crystal; space group; theory; static relative permittivity
Ba₃YIrO₆; R3̄c, rhombohedral; ML-r²SCAN; 14.6